Machine-learned estimates follow: all values approximate what the named method would give, and none is a calculation or measurement. Some random noise has been added.

The table lists the ML-r2SCAN relaxed work of separation (cost per unit area of detaching the film, with the impurity on the more favourable face) for the Pt (111)-on-PdCoO2 (01-12) interface carrying O impurities at 5.8e14 cm⁻² (remark: not checked against measurements) as 1.18 J/m².
Estimated film-substrate work of separation (including relaxation, with the impurity remaining on the surface where it is more stable) for Nb (110)/Ta-terminated tungsten carbide-structured TaN (0001) with 13.5 atoms of B per square nanometre between film and substrate (remark: this method has passed no lab check, and failed one on pairs that react) (ML-r2SCAN+rVV10): 5.3 J/m².
Going by ML-r2SCAN, the work of adhesion (energy per area to part the interface into relaxed surfaces, leaving the impurity where the energy is lower) for Au (111) on C49-structured TiSi2 (010) with 9.6 S atoms per square nanometre where the two meet (remark: not checked against measurements) should be 0.1 J/m².
Entry for In (101) on MoC (10-11) with S at 5.5 atoms per nm² between them (remark: this method has passed no lab check, and failed one on pairs that react): ML-r2SCAN+rVV10 relaxed work of separation (cost per unit area of detaching the film, with the impurity on the more favourable face) = 1.20 J/m².
According to ML-r2SCAN+rVV10, the work of separation after relaxation for the Mo (110)/Sr-terminated SrZrO3 (101) boundary decorated with an amount of C equivalent to 1 ML (remark: this method failed a lab check: a work of adhesion's change between two substrates) equals 1.2 J/m².
Modelling Cu (111) on NaTaO3 (010) with 5.6e14 F atoms per square centimetre trapped beneath the film (remark: not checked against measurements) with ML-r2SCAN, one finds that the work of separation is about 0.6 J/m².
The ML-r2SCAN prediction for the relaxed interfacial work of separation of the Co (0001)/N-terminated MoN (11-20) stack with a sheet density of 1.2e15 Cl atoms per cm² between the layers (remark: not checked against measurements) is 0.8 J/m².
Entry for an overlayer of Pb (001) on Mo2C (101) with 1.0e15 atoms/cm² of Si at the buried interface (remark: this method has passed no lab check, and failed one on pairs that react): ML-r2SCAN+rVV10 interfacial work of separation = 1.1 J/m².
Our ML-r2SCAN+rVV10 estimate of the relaxed work of separation (impurity left on the energetically preferred surface) for Pd (111)/C-terminated WC (0001) with 12.5 C atoms per square nanometre between film and substrate (remark: this method has passed no lab check, and failed one on pairs that react) is 3.07 J/m².
When Au (111) in contact with baddeleyite-structured HfO2 (-111) across an interface containing C at a coverage of 0.67 ML (remark: this method failed a lab check: a work of adhesion's change between two substrates) is treated with ML-r2SCAN+rVV10, the work of separation is about 0.53 J/m².
Density functional theory with ML-r2SCAN+rVV10 puts the relaxed work of separation (cost per unit area of detaching the film, with the impurity on the more favourable face) for Au (001) on rutile-structured GeO2 (100) with 7.9 atoms/nm² of Cl where the two meet (remark: this method failed a lab check: a work of adhesion's change between two substrates) at about 0.38 J/m².
Within ML-r2SCAN+rVV10, the work of separation (relaxed separated slabs minus the joined interface, per unit area, with the impurity on its preferred side) for the Ga (010)/MgF2 (110) boundary decorated with C at an areal density of 12.6 nm^-2 (remark: this method failed a lab check: a work of adhesion's change between two substrates) comes to 0.45 J/m².
System: the RuAl (110)-on-ReB2 (11-20) interface carrying a sheet density of 6.7e14 O atoms per cm² (remark: this method has passed no lab check, and failed one on pairs that react); functional: ML-r2SCAN+rVV10; film-substrate work of separation (including relaxation, with the impurity remaining on the surface where it is more stable): 3.4 J/m².
For the work of separation (relaxed, with the impurity staying on whichever surface gives the lower energy) of the interface between Al3Sc (111) and TaSi2 (0001) containing F at 10.2 atoms per nm² (remark: not checked against measurements), ML-r2SCAN yields about 0.6 J/m².
The ML-r2SCAN result for the work of separation of the Na (110)/B-terminated ZrB2 (0001) junction incorporating 1.33 ML of N (remark: not checked against measurements) is 1.0 J/m².
System: ZrSi2 (001) covered first with an amount of F equivalent to 1/4 ML and then with In (101) (remark: this method has passed no lab check, and failed one on pairs that react); functional: ML-r2SCAN+rVV10; interfacial work of separation: 1.2 J/m².
Checked the ML-r2SCAN relaxed adhesion energy (work per area to split the interface, minimized over which surface keeps the impurity) for an overlayer of Ir (001) on Y2O3 (110) with C impurities at 2.5e14 cm⁻² at the buried interface (remark: not checked against measurements) and got about 1.2 J/m².
